Estimates, from a fitted model

For each compound: ML-estimated lattice constant c [angstroms]; ML-estimated compression modulus [GPa]; ML-estimated volume per atom V₀ [Å³/atom]; ML-estimated temperature of fusion [kelvin]
Cu0.7OZn0.3 (space group P6_3mc, #186): 7.3, 100, 10.65, 1410
FeNi2P (space group I-4): 4.14, 190, 11.20, 1294
Ce3AlCoS7 (cerium aluminum cobalt sulfide) (space group P6_3, #173): 5.7, 64, 22.0, 1730
MnI2Ba2(OF)6 (space group R-3): 12.1, 43, 15.49, 896
MgIn2Se2O2 (space group R-3m): 22.2, 72, 19.12, 1458
LiSn4P3S12 (space group R3c, #161): 13.7, 20, 24.1, 776
CeIn8Pd3 (space group R-3m): 11.9, 80, 21.7, 1102
EuB2Ir3 (space group P6/mmm, #191): 3.52, 230, 13.62, 2283
La-Ni-Mn compound LaNi4.11Mn0.89 (space group P6/mmm, #191): 4.88, 120, 15.01, 1433
TiCoAs (space group P-62m): 3.77, 170, 13.59, 1745
BaCdI6 (barium cadmium iodide) (space group R-3, #148): 13.8, 15, 41.3, 708
Ce0.94Bi0.06Ni1.83As2 (cerium bismuth nickel arsenide) (space group I4/mmm, #139): 10.8, 90, 16.96, 1609
AlGe3SbTe6 (space group R-3m, #166): 26.1, 33, 29.0, 813
NaGeSb (space group P6_3mc, #186): 11.1, 31, 27.6, 805
TiHBr (space group P4/nmm, #129): 7.6, 29, 15.86, 1068
TaSe1.83Te0.17 (space group R3m, #160): 25.1, 50, 22.3, 1612
Be2BAgF2O3 (space group R32, #155): 14.6, 73, 10.85, 1098
LuSiSn (space group I4_1/amd, #141): 11.1, 80, 21.4, 1441
ReVMoC (space group P63/mmc): 8.4, 310, 12.05, 2435
Au5P4Pt4 (space group I4/m, #87): 6.1, 160, 16.38, 1174
NdCu2Ge2 (neodymium copper germanide) (space group I4/mmm, #139): 10.4, 100, 17.32, 1562
Nb2NiB2 (niobium nickel boride) (space group P4/mbm, #127): 3.24, 260, 11.24, 2372
Co-Pd compound CoPd8 (space group I4/mmm, #139): 5.6, 190, 14.39, 1601
Mg(ScC)2 (space group P-3m1): 6.0, 120, 13.87, 2069